## strontium tungsten oxide (Sr2WO5) (C2, monoclinic)
ML-r2SCAN shifted to the HSE06 gap results
Δn at 589 nm: 0.084